- triclinic Ag10P9Sb7 (space group P-1), at a temperature of 300 K: ML-r2SCAN+rVV10 lattice part of the thermal conductivity along c 0.6 W m-1 K-1
- monoclinic Mn2MoNbO11P2 (space group P2_1/c), at a temperature of 300 K: ML-r2SCAN+U lattice part of the thermal conductivity along c 2.5 W m-1 K-1
- orthorhombic O3RaTe (space group Pbca), at a temperature of 300 K: ML-r2SCAN meta-GGA lattice part of the thermal conductivity along c 1.0 W m-1 K-1
- hexagonal BrCo2Na5Se4 (space group P6_3/mmc), at a temperature of 300 K: ML-r2SCAN meta-GGA lattice part of the thermal conductivity along c 0.9 W m-1 K-1
- BaFCl (space group P4/nmm), at 300 K: ML-r2SCAN+rVV10 lattice part of the thermal conductivity along c 2.2 W m-1 K-1
- ZnGaYTeS3 (space group P1), at 300 K: ML-r2SCAN+rVV10 lattice part of the thermal conductivity along c 3.1 W m-1 K-1
- triclinic N3Sr2W (space group P-1), at a temperature of 300 K: ML-r2SCAN meta-GGA lattice part of the thermal conductivity along c 3.3 W m-1 K-1
- triclinic C12H8ClNO5S (space group P-1), at a temperature of 300 K: ML-r2SCAN meta-GGA lattice part of the thermal conductivity along c 1.4 W m-1 K-1
- Sr2Fe3O3S2 (space group Pbam), at 300 K: ML-r2SCAN meta-GGA lattice part of the thermal conductivity along c 2.1 W m-1 K-1
- Mn3Ni3BIr2CO12 (space group P-1), at 300 K: ML-r2SCAN meta-GGA lattice part of the thermal conductivity along c 5 W m-1 K-1
- triclinic BaCF2NiO3 (space group P1), at a temperature of 300 K: ML-r2SCAN meta-GGA lattice part of the thermal conductivity along c 1.6 W m-1 K-1
- monoclinic Se4TeZr (space group P2/m), at a temperature of 300 K: ML-r2SCAN+rVV10 lattice part of the thermal conductivity along c 2.2 W m-1 K-1
- SrZnGa2S5 (space group Cc), at 300 K: ML-r2SCAN+rVV10 lattice part of the thermal conductivity along c 1.2 W m-1 K-1
- tetragonal InN2Tb (space group I-42d), at a temperature of 300 K: ML-r2SCAN meta-GGA lattice part of the thermal conductivity along c 32 W m-1 K-1
- monoclinic Se4V (space group C2/c), at a temperature of 300 K: ML-r2SCAN+rVV10 lattice part of the thermal conductivity along c 1.2 W m-1 K-1
- monoclinic AcBi2Na3S2Se4 (space group C2/m), at a temperature of 300 K: ML-r2SCAN meta-GGA lattice part of the thermal conductivity along c 0.8 W m-1 K-1